Estimated by a model fitted to DFT

Q: What does ML-estimated DFT-HSE06 give for a defect pair of an Ag-on-Hf substitution and a Re-on-Hf substitution in ferroelectric orthorhombic HfO2 (remark: shallow levels aren't counted)?
A: The transition level (6-/8-) above E_v is 5.8 eV.

Task: estimate the surrogate DFT-HSE06 result for Ge on Al's site next to interstitial vanadium (V, which isn't a vacancy) in α-Al2O3 (R-3c) (remark: shallow levels aren't counted).
Answer: double acceptor level (-/2-) above E_v 7.04 eV

Task: estimate the surrogate DFT-HSE06 result for a defect pair of a S-on-O substitution and a F interstitial in α-quartz SiO2 (P3221) (remark: shallow levels aren't counted).
Answer: acceptor level (0/-) above E_v 3.44 eV

Q: What does ML-estimated DFT-HSE06 give for Ag on C's site next to S on Si's site in 3C-SiC (F-43m) (remark: shallow levels aren't counted)?
A: The donor level (+/0) above E_v is 0.9 eV.

Q: What does surrogate DFT-HSE06 give for a defect pair of a F-on-N substitution and a Sr-on-Ga substitution in hexagonal GaN (remark: shallow levels aren't counted)?
A: The transition level (+/-) above E_v is 3.04 eV.

Task: estimate the ML-DFT-HSE06 result for a defect pair of a Re-on-B substitution and an O interstitial in BN (F-43m) (remark: shallow levels aren't counted).
Answer: double acceptor level (-/2-) above E_v 5.36 eV

Q: What does estimated DFT-HSE06 give for a defect pair of a Ba-on-Si substitution and a Re-on-Si substitution in β-Si3N4 (remark: shallow levels aren't counted)?
A: The double donor level (2+/+) above E_v is 0.69 eV.